Estimates, from a fitted model

For each compound: ML-estimated volume per atom [Å³]; ML-estimated coefficient of linear thermal expansion [10⁻⁶/K]; ML-estimated thermal conductivity [W/(m K)]; ML-estimated θ_D [K]
ZrPd₂Ga is 16.24 14 7.7 199
GeLiN is 12.38 15 8.5 500
Ba₃O₂Br₂ is 27.4 21 1.25 195
Sb₂Se₁.₀₃S₁.₉₇ is 25.4 18 1.11 202
Mg₅In₂As₆ is 23.6 12 1.93 268
YB₃H₁₂ is 10.85 21 4.43 366
Er₇Eu₂Au₂ is 31.0 16 2.39 145
GaZnAg₂ (space group Fm3̄m) is 16.06 24 70 203